ML estimates for materials that may not exist (not first-principles results):

- KZnF$_{3}$(100) [Pm$\bar{3}$m]/BN(0001) [P6$_{3}$/mmc]: ML-r²SCAN+rVV10 (remark: this method failed a lab check) work of separation 0.41 J/m²
- LaPd$_{5}$Se(001) surface [#123]: ML-r2SCAN adsorption energy of HCOO by r2SCAN -1.45 eV
- MoO$_{3}$(100) [Pnma]/Ca$_{3}$SiO(001) [Pnma] heterojunction: ML-r²SCAN+rVV10 with HSE06 band edges valence offset (film less substrate) -3.08 eV
- double-layer P (group no. 64): ML-r²SCAN+rVV10 (remark: this method failed a lab check) work of separation 0.374 J/m²
- Be$_{2}$SiSe$_{4}$ [#82], Se antisite on the Be site: ML-HSE06 (remark: further charges may be stable) transition level above valence band (+1/0) 0.73 eV
- Mg$_{3}$Y$_{4}$O$_{9}$(01$\bar{1}$5) surface [#155]: ML-r²SCAN+rVV10 surface energy 1.42 J/m2
- crystalline AlRu/a-Al$_{2}$O$_{3}$ gate stack, with 7 O/nm² at the interface: ML-r2SCAN (remark: a learned potential made the glass; this method failed a lab check) effective work function 4.60 eV
- film of Ce(001) on CaO(110): ML-r²SCAN+rVV10 with HSE06 band edges electron barrier 1.09 eV
- CsLuBeSe3 [P-3]: ML-r²SCAN+rVV10 formation energy -1.60 eV/atom
- Ti$_{3}$Ir/Si(111) contact: ML-r2SCAN interface energy -0.11 J/m²
- SbNO$_{4}$(100) surface [#62], from the bulk band edges: ML-r²SCAN+rVV10 ionization potential 8.07 eV
- (NH$_{4}$)$_{2}$PO$_{3}$F·H$_{2}$O [#14], N antisite on the F site: ML-DD-RSH-CAM (remark: further charges may be stable) transition level above valence band (0/-1) 6.17 eV
- amorphous Ge0.9Ti0.1O1.71N0.19 on 4H-SiC: ML-r²SCAN with hybrid band edges (remark: a learned potential made the glass; this method failed a lab check) electron barrier 0.08 eV
- ordered Y$_{4}$MnIn$_{0.5}$Ga$_{3.5}$ [#12]: ML-r2SCAN plasma frequency 1.67 eV
- ordered GaAs$_{0.8}$P$_{0.2}$(100) surface [#39]: ML-r²SCAN+rVV10 ionization potential 5.30 eV
- ZrSc8Si3Ni9Ru2 [P-62m]: ML-r2SCAN predicted band gap 0.00 eV
- CrNi/a-ZrO$_{2}$ gate stack: ML-r2SCAN (remark: a learned potential made the glass) unrelaxed work of separation 2.56 J/m²
- Pd$_{5}$Se$_{8}$(210) surface [#216]: ML-r2SCAN work function 5.24 eV
- BiIn$_{3}$Se$_{6}$ [#11], paired Bi-on-In and In-on-Bi antisites, charge: 0: ML-r²SCAN+rVV10 energy to exchange two nearby atoms 0.39 eV
- melt-quenched amorphous Y$_{2}$O$_{3}$–HfO$_{2}$ (41.8 mol% Y$_{2}$O$_{3}$, 58.2 mol% HfO$_{2}$): ML-r²SCAN+rVV10 (remark: a learned potential made the glass) density 6.96 g/cm³
- La$_{6}$ReBr$_{10}$ [#1]: ML-r²SCAN+rVV10 predicted band gap 0.22 eV
- crystalline V$_{3}$Pt/a-ZrO$_{2}$ gate stack, with 2 O/nm² at the interface: ML-r2SCAN (remark: a learned potential made the glass) unrelaxed work of separation 3.90 J/m²
- Sr$_{2}$ZnGe$_{2}$O$_{7}$ [#2]: ML-HSE06 electronic permittivity 2.97
- bismuth [#166], isolated C solute atom: ML-r²SCAN+rVV10 heat of solution from its element 4.00 eV